A fitted model's guesses

an ML model of the study of adsorption in HSE06 (starting from r2SCAN's structures) predicts that the (103) surface of TlZr3N5 [Fddd] has a HSE06 adsorption energy of O of 1.07 eV. ML-RPBE predicts that a (110)-oriented surface of VTa2Si2 [#127] has a RPBE adsorption energy of H of -0.88 eV. ML-r2SCAN gives a (201)-oriented surface of Zn4GaNi3 [#123] a r²SCAN adsorption energy of CH3 of 0.74 eV. an ML model of the study of adsorption in HSE06 (starting from r2SCAN+rVV10's structures) predicts that the (10-11) surface of RaSrTe2 [R-3m] has an E_ads of CO (HSE06) of -0.31 eV. an ML model of the study of adsorption in HSE06 (starting from r2SCAN's structures) gives a (201)-oriented surface of Co2InHoTb [#127] a HSE06 adsorption energy of N of -1.36 eV. ML-RPBE predicts that the (211) surface of Na4Au3Ga [I4/mcm] has an energy of adsorption of OH (GGA-RPBE) of -1.05 eV. ML-BEEF-vdW, on RPBE's structures predicts that the (100) surface of GaSb [F-43m] has a H adsorption energy (BEEF-vdW) of 0.53 eV. ML-RPBE predicts that the (041) surface of Ti4BC2 [Cmcm] has an energy of adsorption of OH (GGA-RPBE) of -2.23 eV. an ML model of the study of adsorption in HSE06 (starting from r2SCAN's structures) predicts that a (105)-oriented surface of Cu2Ni3 [#123] has a HSE06 adsorption energy of H of -0.69 eV. ML-r2SCAN predicts that a (11-21)-oriented surface of AlRhY [#189] has a r²SCAN adsorption energy of CO of -1.91 eV. ML-r2SCAN gives a (110)-oriented surface of ZnGa3Ni3 [#230] an adsorption energy E_ads of H at the r2SCAN level of -0.41 eV. an ML model of the study of adsorption in HSE06 (starting from r2SCAN's structures) predicts that a (110)-oriented surface of TiLi3N2 [#206] has a HSE06 adsorption energy of H of -0.76 eV. ML-BEEF-vdW, on RPBE's structures gives a (201)-oriented surface of InCo2Th2 [#127] a N adsorption energy (BEEF-vdW) of -1.37 eV. ML-BEEF-vdW, on RPBE's structures predicts that a (10-11)-oriented surface of CrYC2 [#194] has a H adsorption energy (BEEF-vdW) of -1.04 eV. ML-RPBE gives the (110) surface of PdAgZnGa [F-43m] a RPBE adsorption energy of O of 0.59 eV. ML-RPBE gives a (010)-oriented surface of Sn4Zn2Sr2BSbO15 [#8] a RPBE adsorption energy of S of -0.14 eV. ML-r2SCAN gives a (100)-oriented surface of ZnPd5Mn2 [#55] an adsorption energy E_ads of F at the r2SCAN level of -0.94 eV. ML-r2SCAN predicts that a (0001)-oriented surface of ZrHf3N4 [#194] has a r²SCAN adsorption energy of CO of -2.60 eV. an ML model of the study of adsorption in HSE06+D4 (starting from r2SCAN's structures) predicts that the (10-17) surface of Mn2Ni8Ga3Al2Si [R3m] has a hydrogen adsorption energy E_ads at the HSE06-D4 level of -0.78 eV. ML-r2SCAN predicts that the (10-1) surface of Ti2SnS4 [C2/m] has a r²SCAN adsorption energy of NH2 of -0.02 eV. an ML model of the study of adsorption in HSE06 (starting from r2SCAN's structures) predicts that a (021)-oriented surface of Ir3Mg [#63] has a HSE06 adsorption energy of N of -0.62 eV. ML-RPBE gives a (101)-oriented surface of Sn3Nb2 [#139] a RPBE adsorption energy of N of -0.96 eV. an ML model of the study of adsorption in HSE06+D4 (starting from r2SCAN's structures) gives a (001)-oriented surface of Zr4W4Ta [#69] a hydrogen adsorption energy E_ads at the HSE06-D4 level of -1.30 eV. ML-r2SCAN gives a (100)-oriented surface of GaSiSn3 [#8] an adsorption energy E_ads of O at the r2SCAN level of -0.33 eV.